At the ML-r²SCAN+rVV10 level, the (100) surface of Ba4As2Se (Fd-3m) (from the bulk band edges) shows an IP of 3.31 eV. At the ML-r²SCAN+U level, CoCuAs₂O₇ (P1) shows a shear modulus of 43.5 GPa. According to ML-DFT (r2SCAN), Zn5Cu9Rh6Au15 (Pnma) has an E_form of -0.12 eV/atom. According to ML-hybrid DFT (HSE06), the (001) surface of Cs2O2 (Immm) (from the bulk band edges) has an IP of 2.12 eV. At the ML-DFT (r2SCAN) level, Ga₄ZnRh₃La₂ (P-4m2) shows a shear modulus of 18.9 GPa. According to ML-DFT (r2SCAN), Zn dissolved in Ni at 500 K has a grain boundary segregation free energy of -0.18 eV. According to ML-DFT (r2SCAN), the (100) surface of GdPd2N2 (I4/mmm) has a γ_surf of 1.20 J/m². At the ML-r²SCAN with HSE06 band edges level, TaB2 on AlN(10-10) (remark: this method failed a lab check) shows an electron injection barrier of 2.45 eV. According to ML-DFT (r2SCAN), a (101) slab of BaBF₅ (P2₁/m) (from the bulk band edges) has an IP of 9.36 eV. At the ML-DFT (r2SCAN) level, Bi₃O₄Br (P2₁/m) shows a static dielectric constant ε0 of 28.6. At the ML-DFT (r2SCAN) level, Pt₂ZrY (Amm2) shows an E_form of -1.22 eV/atom. At the ML-r²SCAN with HSE06 band edges level, Li on Zn's site in Cd3ZnS4 (P-43m) (remark: further charges may be stable) shows an acceptor ionization energy (0/1-) of 0.23 eV. At the ML-DFT (r2SCAN) level, La₆Te₂₃Ir₃Pt₇ (Pm-3) shows a ρ(300 K) of 148 μΩ-cm. At the ML-hybrid DFT (HSE06) level, a (012) slab of Ta₃GdO₉ (P2₁/m) (from the bulk band edges) shows an IP of 8.53 eV. According to ML-hybrid DFT (HSE06), Ir₃Te₂Se₆ (R-3) has an estimated bandgap of 0.00 eV. According to ML-DFT (r2SCAN), the (110) surface of CoC53 (F-43m) has a work function Φ of 4.74 eV.